{"compound": "LaTc on amorphous ZrO2", "method": "ML-r²SCAN", "remark": "a learned potential made the glass; this method failed a lab check", "effective work function [eV]": 3.5}
{"compound": "In3Ag3Sn3Te14Pb2Se6", "space_group": "P1", "method": "ML-HSE", "optical dielectric constant": 11}
{"compound": "Ag2BeGeSe4", "space_group": "I-4", "system": "Se vacancy", "method": "ML-HSE", "remark": "further charges may be stable", "(-1/0) defect level above the top of the valence band [eV]": 1.5}
{"compound": "monoclinic BaMg3O4", "space_group": "P21", "method": "ML-r²SCAN", "isotopically pure average lattice thermal conductivity at 300 K (r2SCAN, BTE) [W/(m·K)]": 4}
{"compound": "2L-AlTe", "method": "ML-r2SCAN+rVV10", "remark": "this method failed a lab check", "interlayer separation energy [J m-2]": 0.21}
{"compound": "orthorhombic Tb9Pr6U3Pa2S30", "space_group": "Pnnm", "method": "ML-r2SCAN+rVV10", "bulk modulus B_0 [GPa]": 80}
{"compound": "P-43m Cu3NbS4(110) on Ia-3 Pr2O3(110)", "method": "ML-r2SCAN+rVV10 with HSE06 band edges", "remark": "4f levels left out", "valence band offset of Cu3NbS4 with respect to Pr2O3 [eV]": 1.2}
{"compound": "orthorhombic Ba4Y3In18Pd15", "space_group": "Amm2", "method": "ML-r²SCAN", "plasma frequency [eV]": 3.1}
{"compound": "tetragonal Na4CdOF4", "space_group": "P4/nmm", "method": "ML-r²SCAN", "electron band mass [m0]": 0.5}
{"compound": "β-Al0.75Ga1.25O3/β-Al1.25Ga0.75O3 on β-Ga2O3(001)", "method": "an ML model of a dielectric-dependent hybrid + spin-orbit coupling", "remark": "this method failed a lab check", "valence band offset of β-Al0.75Ga1.25O3 with respect to β-Al1.25Ga0.75O3 [eV]": 0.1}
{"compound": "triclinic K2Ca2Ge5O13", "space_group": "P-1", "method": "ML-r²SCAN", "optical dielectric constant calculated with r2SCAN": 2.8}
{"compound": "a-HfO2/TaNb interface", "method": "ML-r²SCAN", "remark": "a learned potential made the glass", "unrelaxed work of separation [J m-2]": 3.2}